Learned estimates of DFT results for real and hypothetical materials (not first-principles results):

ML-HSE06 gives Li₂PbZnO₄ (lithium lead zinc oxide) [No. 13] an estimated band gap of 2.55 eV.
an ML model of an optimally tuned hybrid with spin-orbit coupling predicts that ordered YGa₁.₅Al₀.₅N₃ [No. 1] has an estimated band gap of 3.51 eV.
ML-HSE06 gives C₄H₇InO₅ [No. 2] an estimated band gap of 6.24 eV.
ML-HSE06 gives KGeInH6 [P312] an estimated band gap of 2.99 eV.
ML-HSE06 predicts that Zr14Cl16N14Hg [C2/m] has an estimated band gap of 2.55 eV.
ML-HSE06 gives RbLi₂YPbO₅ [No. 1] an estimated band gap of 3.12 eV.
ML-HSE06 gives ScHf4N [C2/c] an estimated band gap of 0.00 eV.
ML-HSE06 predicts that NaBaCl₃ (sodium barium chloride) [No. 148] has an estimated band gap of 6.61 eV.
ML-HSE06 gives Ti₁₁FeGe₁₁SbO₄₈ [No. 29] an estimated band gap of 3.65 eV.
ML-HSE06 gives NaCa₂AcS₄ (sodium calcium actinium sulfide) [No. 2] an estimated band gap of 3.34 eV.
ML-HSE06 predicts that Nd2GeBr2 [P-3m1] (remark: 4f levels left out) has an estimated band gap of 0.50 eV.
ML-HSE06 predicts that DyMg₂V₃O₁₁ (dysprosium magnesium vanadium oxide) [No. 11] (remark: 4f levels left out) has an estimated band gap of 4.73 eV.
ML-HSEsol predicts that LiMgVO4 [R-3] has an estimated band gap of 5.44 eV.
ML-HSE06 predicts that RbTlMgF₄ (rubidium thallium magnesium fluoride) [No. 107] has an estimated band gap of 5.32 eV.
ML-HSE06 predicts that La₆BO₆N₃ [No. 36] has an estimated band gap of 2.32 eV.
ML-HSE06 gives MoAs₃Au₁₆O₁₆ [No. 147] an estimated band gap of 0.00 eV.
ML-GW (G0W0@r2SCAN) gives Ca₃SnSe₄ (calcium tin selenide) [No. 13] an estimated band gap of 2.93 eV.
ML-HSE06 gives RbBa₂Co₂F₁₁ (rubidium barium cobalt fluoride) [No. 44] an estimated band gap of 4.12 eV.
ML-HSEsol gives NaRb₅Te₃ (sodium rubidium telluride) [No. 62] an estimated band gap of 2.57 eV.
ML-GW (G0W0@r2SCAN) gives ordered Sr₃Mg₀.₅ZnHg₀.₅SO₈ [No. 2] an estimated band gap of 3.90 eV.
ML-HSE06 gives K6Ba6In5AlP12 [P21212] an estimated band gap of 1.58 eV.
ML-HSE06 gives YLa₇Au₈O₂₄ (yttrium lanthanum gold oxide) [No. 6] an estimated band gap of 3.21 eV.
ML-HSE06 predicts that Ba₂Gd(CO₃)₂F₃ [No. 60] has an estimated band gap of 7.25 eV.
ML-HSE06 gives BaHgWS₄ (barium mercury tungsten sulfide) [No. 1] an estimated band gap of 1.77 eV.